Estimates for ideal, clean interfaces

SrTiO<sub>3</sub>(100) [Pm-3m]/Ba<sub>2</sub>PdF<sub>6</sub>(100) [Cmce] stack by estimated r2SCAN+rVV10 -> work of separation 1.5 J/m²
RuSi(110) [P2<sub>1</sub>3]/ZrOS(110) [P2<sub>1</sub>3] stack by estimated r2SCAN+rVV10 -> work of separation 1.42 J/m²
P63/mmc Co(0001) on P63/mmc Ti(10-10) by estimated r2SCAN+rVV10 -> work of separation 4.91 J/m²
Pd<sub>3</sub>Sn(100) [Pm-3m]/BP(100) [F-43m] stack by estimated r2SCAN+rVV10 (remark: this method failed a lab check: work of separation) -> work of separation 3.73 J/m²
RuB<sub>2</sub>(110) [Pmmn]/TiTe<sub>2</sub>(0001) [P-3m1] stack by estimated r2SCAN+rVV10 -> work of separation 0.83 J/m²
WB(112) [I4<sub>1</sub>/amd]/LaP(100) [Fm-3m] stack by estimated r2SCAN+rVV10 (remark: this method failed a lab check: work of separation) -> work of separation 2.14 J/m²
Pm-3m YPt3(100) on P21/m HfTe3(001) by estimated r2SCAN+rVV10 -> work of separation 1.71 J/m²
Fe<sub>2</sub>B(001) [I4/mcm]/ThRh<sub>3</sub>(100) [Pm-3m] stack by estimated r2SCAN+rVV10 -> work of separation 5.12 J/m²
Cu<sub>3</sub>NbSe<sub>4</sub>(100) [P-43m]/SrHCl(001) [P4/nmm] stack by estimated r2SCAN+rVV10 -> work of separation 0.56 J/m²
Sr<sub>3</sub>SnO(100) [Pm-3m]/YMg(100) [Pm-3m] stack by estimated r2SCAN+rVV10 -> work of separation 1.48 J/m²
Co(0001)/Sr-terminated SrZrO<sub>3</sub>(101) (orthorhombic perovskite structure) interface by estimated r2SCAN+rVV10 (remark: this method failed a lab check: a work of adhesion's change between two substrates) -> work of separation 1.38 J/m²
R-3m Y2C(0001) on P63/mmc La(0001) by estimated r2SCAN+rVV10 -> work of separation 1.78 J/m²